ML-r2SCAN gives Cu10Tc3Ru9Pt2 in P3m1 a plasma frequency of 4.20 eV.
ML-r2SCAN gives W2B on Si(001), with segregated Cl a specific interface energy γi of 1.61 J m⁻².
ML-r2SCAN+U+rVV10 gives Ni(SH4)2 in C2/m a B0 of 14.3 GPa.
ML-r2SCAN gives SrCu2GaGe in Imm2 a plasma frequency of 5.05 eV.
ML-r2SCAN gives a single sulfur impurity atom in Ti in P6_3/mmc a ΔH_sol (elemental solute reference) of -1.33 eV.
ML-r2SCAN predicts that a single iridium impurity atom in fcc Au has a ΔH_sol (elemental solute reference) of 1.30 eV.
ML-r2SCAN with HSE06 band edges gives ScNiGa2 on AlGaAs2(001) (remark: this method failed a lab check) an Ec − EF at the interface of 0.68 eV.
ML-r2SCAN with HSE06 band edges gives an Ag-on-Ge antisite in KAg2Ge3As3S3 in P2_1 (in the growth environment that most promotes this defect) (remark: further charges may be stable) a formation energy with the Fermi level at midgap of 1.62 eV.